Q: What does ML-RPBE give for the (010) surface of Sm2Co5B2 (space group Cmcm)?
A: The RPBE adsorption energy of CO is -2.2 eV.

Q: What does an ML model of a dielectric-dependent hybrid+SOC give for β-Al0.5In0.5GaO3/β-Al0.25Ga1.75O3 on β-Al0.25Ga1.75O3(−201) (remark: this method failed a lab check)?
A: The VBO (β-Al0.5In0.5GaO3 relative to β-Al0.25Ga1.75O3) is 0.4 eV.

Task: estimate the ML-r²SCAN result for a BeO3Se(001) slab (space group Pbca) (from the bulk band edges).
Answer: E_vac − E_VBM 7.0 eV

Q: What does ML-r²SCAN give for the interface between largely disordered Mg and SiO2 (remark: a learned potential made the glass; this method failed a lab check)?
A: The effective work function (EWF) is 3.3 eV.

Task: estimate the ML-r²SCAN with HSE06 band edges result for Gd3Si5 in contact with diamond(110) (remark: this method failed a lab check; 4f levels left out).
Answer: φBn 4.2 eV

Task: estimate the ML-r²SCAN result for the Pt host with K solute at T = 600 K.
Answer: free energy change per solute atom on segregation from the bulk to grain boundaries -1.3 eV

Task: estimate the ML-r²SCAN result for La2MoB2O9 (space group P-1).
Answer: shear elastic modulus 41 GPa

Task: estimate the ML-r²SCAN+rVV10 result for C3H8MgN2O6 (space group P212121).
Answer: effective mass (holes) 10 m0

Task: estimate the ML-RPBE result for a Cu2Ga2Te3Zn(101) slab (space group C2).
Answer: RPBE adsorption energy of C 4.5 eV

Task: estimate the ML-DD-RSH-CAM result for N_Te in GaHTe (space group Pnnm) (remark: further charges may be stable).
Answer: trap level Et − Ev (0/-1) 0.6 eV

Q: What does ML-r²SCAN give for AuSi3 on amorphous HfO2 (remark: a learned potential made the glass)?
A: The work of adhesion Wad for rigid separation is 2.1 J/m².

Task: estimate the ML-r²SCAN and r²SCAN+rVV10 result for Cs2Mg3Si5Te16Y3 (space group P1).
Answer: low-frequency dielectric constant 10

Task: estimate the ML-r²SCAN result for the (100) surface of Fe4Rh5Au (space group P4/mmm).
Answer: surface energy σ 2.2 J/m²

Task: estimate the ML model of a learned potential result for amorphous Si52Al40Y8 oxynitride with 21% N.
Answer: ρ_mass 2.9 g cm⁻³

Task: estimate the ML-r²SCAN result for Sc2TiMoC3H (space group R3m).
Answer: estimated band gap Eg 0.0 eV

Q: What does an ML model of an optimally tuned hybrid with spin-orbit coupling give for O5PdS2 (space group Cmcm)?
A: The estimated band gap Eg is 3.4 eV.